Surrogate-model predictions

1. Zr5Al3C(0001) on top of Be(0001): ML-r2SCAN+rVV10 W_sep 3.17 J/m^2